Estimated by a model fitted to DFT

ZrSiO4 (I41/amd), interstitial Na directly beside Sc on the Zr sublattice
functional: ML-HSE06
reaction energy gain for Sc_Zr(-1) + Na_i(+1) → Sc_Zr–Na_i(0): 0.6 eV

alpha-quartz SiO2 (P3221), C in place of one Si atom next to Cd on the Si site
functional: estimated HSE06
binding energy evaluated at the valence band's top: 0.9 eV

diamond cubic Si, 1NN complex of a single Li interstitial with the Co_i defect
functional: ML-estimated HSE06
remark: shallow levels aren't counted
transition level below conduction band (+2/+1): 0.46 eV

wurtzite GaN, Ag substituting for Ga next to a single Zn atom replacing Ga
functional: ML-HSE06
binding energy in the neutral charge state: 0.54 eV

cuprite Cu2O, Ga interstitial with charge +3
functional: surrogate r2SCAN
migration barrier: 0.58 eV

monoclinic ZrO2 (P21/c), Cl substituting for O next to an In_Zr substitution
functional: ML-predicted HSE06
remark: shallow levels aren't counted
transition level below conduction band (+4/+2): 4.77 eV

β-Si3N4, C_Si substitutional defect adjacent to C on the Si sublattice
functional: ML-predicted HSE06
fixed-charge binding energy for C_Si(-1) + C_Si(0) → C_Si–C_Si(-1): 1.15 eV

AlN (P63mc), +3 state of vacancy-mediated Cl_N (V_N partner), wurtzite
functional: estimated r2SCAN
migration barrier: 4.52 eV

rutile (TiO2), Al_Ti substitutional defect adjacent to the Te-on-O substitution
functional: ML-predicted HSE06
pair binding energy at total charge +3: 1.03 eV

theta-Al2O3, F on O's site next to interstitial Fe
functional: ML-HSE06
remark: shallow levels aren't counted
transition level above valence band (+3/+2): 1.45 eV

HfZrO4 (Pc), Zn substituting for Zr paired with the Mg-on-Hf substitution at nearest-neighbour distance, an ordered alloy
functional: ML-HSE06
binding energy (Fermi level at mid-gap): -0.44 eV

fcc Au, As(Au) diffusing via V(Au)
functional: ML-estimated r2SCAN
migration barrier: 0.36 eV

orthorhombic Si2N2O, nearest-neighbour pair of an empty O lattice site and one Y atom in place of a host Si atom
functional: surrogate HSE06
Fermi-level-dependent binding energy at the valence band's top: 2.23 eV

tetragonal SrTiO3, first-neighbour pair formed by substitutional W on the Ti site and one Cu atom in an interstitial position
functional: ML-HSE06
remark: shallow levels aren't counted
transition level above valence band (+3/+2): 2.97 eV

bulk hexagonal BN, Cu-on-B substitution in the first coordination shell of substitutional N on the B site
functional: ML-HSE06
binding energy in the neutral charge state: 2.93 eV

garnet Y3Al5O12, Br_O with a neighbouring V_O, q = +3
functional: estimated r2SCAN
activation energy for migration: 1.96 eV

β-Ga2O3, -2 state of Re_Ga bound to a nearest-neighbour Ga vacancy
functional: ML-r2SCAN
migration energy: 2.71 eV

CaF2 (Fm-3m), interstitial Sn atoms [0], fluorite-type
functional: estimated r2SCAN
long-range migration barrier: 0.79 eV

InGaZnO4 (P2/m), Te at a site normally held by O with a single W atom replacing In as its nearest neighbour, an ordered alloy
functional: ML-HSE06
pair binding energy at total charge +3: 0.26 eV

monoclinic HfO2, Sc on the Hf sublattice as a nearest neighbour of Ta substituting for Hf
functional: ML-estimated HSE06
binding energy (positive if they attract) (between neutral defects): 4.29 eV

diamond-cubic Ge (Fd-3m), complex of F substituting for Ge and a vacant Ge site
functional: ML-predicted HSE06
binding energy of the pair in charge state 0: 3.18 eV

zinc-blende GaAs, first-neighbour pair formed by In occupying one Ga site and C substituting for Ga
functional: ML-HSE06
binding energy (positive if they attract) (C_Ga(+1) + In_Ga(0) → C_Ga–In_Ga(+1)): 0.15 eV

4H-SiC, nearest-neighbor pair of a missing carbon atom and substitutional molybdenum on the carbon sublattice
functional: surrogate HSE06
binding energy when E_F lies at mid-gap: 2 eV

2H-WS2, Mg on W's site next to Re on W's site
functional: ML-HSE06
pair binding energy (Mg_W(-1) + Re_W(+1) → Mg_W–Re_W(0)): 0.77 eV

bulk 2H-MoS2, Mg on Mo's site next to Y on Mo's site
functional: ML-predicted HSE06
remark: shallow levels aren't counted
0/-1 ionization level above the VBM: 0.08 eV

wurtzite ZnO, I occupying one O site as a nearest neighbour of a single Si atom replacing Zn
functional: ML-estimated HSE06
remark: shallow levels aren't counted
+3/+1 ionization level above the VBM: 2.3 eV

C, -3 state of the Mg_C-V_C pair, diamond-cubic
functional: surrogate r2SCAN
migration barrier: 7.24 eV

zinc-blende AlAs, F on the As site paired with a C interstitial
functional: ML-HSE06
binding energy (positive if they attract) (F_As(0) + C_i(0) → F_As–C_i(0)): 2.78 eV

zinc-blende InP, first-neighbour pair formed by the Cu-on-In substitution and the V_In defect
functional: surrogate HSE06
pair binding energy (Cu_In(-1) + v_In(0) → Cu_In–v_In(-1)): 0.79 eV

orthorhombic YF3, S_F–V_F pair [-2]
functional: ML-estimated HSE06
migration barrier: 1.93 eV

wurtzite BeO (P63mc), Mg-on-Be substitution adjacent to Ge on the Be sublattice
functional: ML-estimated HSE06
binding energy for E_F pinned at the valence band's top: -0.36 eV

zinc-blende GaP, complex of the In_Ga substitutional defect and one Ta atom in place of a host Ga atom at nearest-neighbour separation
functional: ML-HSE06
binding energy for In_Ga(0) + Ta_Ga(0) → In_Ga–Ta_Ga(0): 0.1 eV